SnZnCu2O4 (space group #121) by ML-r2SCAN+rVV10 -> ħω_p 0.46 eV
SnTi5 (space group #65) by ML-DFT (r2SCAN) -> shear modulus of elasticity 54 GPa
Zn3PdY (space group #107) by ML-PBEsol + spin-orbit coupling -> electron-phonon resistivity at 300 K 21.2 μΩ·cm
C14H21N3OS (space group P-1) by ML-hybrid DFT (HSE06) -> high-frequency relative permittivity 2.77
Pt(111) in contact with Y2O3(110) (bixbyite type) by ML-r2SCAN+rVV10 with HSE06 band edges -> n-type barrier height 3.10 eV
Cu2O(110) on a CdTe(110) substrate by ML-r2SCAN+rVV10 with HSE06 band edges -> VBM of Cu2O relative to CdTe 0.07 eV
Mg3Lu/a-ZrO2 stack by ML-DFT (r2SCAN) (remark: a learned potential made the glass) -> work per unit area to separate the interface without relaxation 2.69 J/m^2
Cd3Se2S (space group #9), interstitial H atom (H_i) by ML-DD-RSH-CAM (remark: further charges may be stable) -> (1+/0) thermodynamic transition level above the valence band edge 2.16 eV